Estimated by a model fitted to DFT

crystal, space group, case, method, remark, result
β-Ga2O3, C2/m, P in place of one O atom paired with a vacant Ga site, ML-HSE06, -, binding energy (positive if they attract) (P_O(+3) + v_Ga(-1) → P_O–v_Ga(+2)) 6.4 eV
In2O3, Ia-3, "+3 state of Ta on interstitial sites, bixbyite", estimated HSE06, -, migration barrier 1.71 eV
monoclinic HfO2, -, Ag_Hf-Nb_Hf complex, estimated HSE06, -, neutral binding energy 3.29 eV
SrTiO3, -, "interstitially diffusing Ge with charge 0, tetragonal", surrogate r2SCAN, -, activation energy for migration 0.92 eV
Y3Al5O12, Ia-3d, "Cr migration by the interstitial mechanism, garnet, charge +3", ML-r2SCAN, -, long-range migration barrier 1.18 eV
4H-SiC, P63mc, As on Si's site next to Br on C's site, ML-HSE06, shallow levels aren't counted, depth of the +4/+3 level below the CBM 2.55 eV
Al2O3, C2/m, "C substituting O and migrating via a O vacancy [+2], θ-phase", estimated r2SCAN, -, migration energy 2.67 eV
"hafnon, HfSiO4", -, Al_Hf-La_Si pair, ML-estimated HSE06, shallow levels aren't counted, 0/-1 level relative to the VBM 1.57 eV
α-quartz SiO2, -, Nb-on-Si substitution next to one Al atom in place of a host Si atom, surrogate HSE06, -, association energy for Al_Si(0) + Nb_Si(+1) → Al_Si–Nb_Si(+1) 0.32 eV
diamond (C), -, nearest-neighbour pair of the S_C substitutional defect and Zn substituting for C, surrogate HSE06, shallow levels aren't counted, transition level below conduction band (0/-1) 0.61 eV
rutile TiO2, P42/mnm, Re_Ti-N_i pair, estimated HSE06, -, reaction energy gain for Re_Ti(+1) + N_i(-1) → Re_Ti–N_i(0) 0.47 eV
zinc-blende InP, F-43m, nearest-neighbor pair of a lithium atom occupying an indium site and carbon on the phosphorus site, ML-HSE06, -, binding energy of the pair in charge state 0 0.72 eV